Machine-learning estimates, not calculations

{"formula": "film of P4/mmm PdHg(101) on Fm-3m NbC(100)", "xc": "estimated r2SCAN+rVV10", "work of separation [J/m²]": 1.86}
{"formula": "film of Pm-3m FeNi3(111) on R-3m Ti8C5(01-12)", "xc": "estimated r2SCAN+rVV10", "work of separation [J/m²]": 3.88}
{"formula": "Pm-3m CoGa(110) on P6/mmm NbAu2(10-11)", "xc": "estimated r2SCAN+rVV10", "work of separation [J/m²]": 3.19}
{"formula": "Fm-3m TmN(100) on P-3m1 BaMg2Bi2(0001)", "xc": "estimated r2SCAN+rVV10", "work of separation [J/m²]": 0.95}
{"formula": "film of Fd-3m ScNi2(110) on Fddd Ag2SO4(011)", "xc": "estimated r2SCAN+rVV10", "remark": "this method failed a lab check: work of separation", "work of separation [J/m²]": 2.8}
{"formula": "film of Pnma IrSi(010) on R-3 MgPSe3(0001)", "xc": "estimated r2SCAN+rVV10", "remark": "this method failed a lab check: work of separation", "work of separation [J/m²]": 1.07}
{"formula": "film of Fm-3m NiSi2(110) on Im-3m V(100)", "xc": "estimated r2SCAN+rVV10", "work of separation [J/m²]": 3.79}
{"formula": "film of Fm-3m ScSe(100) on Im-3m Cs(100)", "xc": "estimated r2SCAN+rVV10", "work of separation [J/m²]": 0.38}
{"formula": "film of Pm-3m HoRh(110) on F-43m YPtSb(110)", "xc": "estimated r2SCAN+rVV10", "remark": "this method failed a lab check: work of separation", "work of separation [J/m²]": 2.63}
{"formula": "film of Cmcm YGe3(010) on Fm-3m Co2FeAl(110)", "xc": "estimated r2SCAN+rVV10", "work of separation [J/m²]": 3.62}
{"formula": "film of P6_3/mmc Ta4AlC3(0001) on Fm-3m BaTe(100)", "xc": "estimated r2SCAN+rVV10", "remark": "this method failed a lab check: work of separation", "work of separation [J/m²]": 1.26}
{"formula": "film of I4/mmm TaNi2(110) on F-43m GaAs(111)A", "xc": "estimated r2SCAN+rVV10", "remark": "this method failed a lab check: work of separation", "work of separation [J/m²]": 2.79}
{"formula": "film of P-6m2 NbN(10-10) on P-6m2 WN(0001)", "xc": "estimated r2SCAN+rVV10", "work of separation [J/m²]": 4.01}
{"formula": "film of P-6m2 ZrTe(10-10) on I4_1/a SrZnF4(101)", "xc": "estimated r2SCAN+rVV10", "remark": "this method failed a lab check: work of separation", "work of separation [J/m²]": 0.33}
{"formula": "I4/mmm In(110) on Cmc21 Rb2S3(010)", "xc": "estimated r2SCAN+rVV10", "remark": "this method failed a lab check: work of separation", "work of separation [J/m²]": 0.45}
{"formula": "film of Fm-3m ScS(100) on Pnma CaTiO3(001)", "xc": "estimated r2SCAN+rVV10", "remark": "this method failed a lab check: work of separation", "work of separation [J/m²]": 1.19}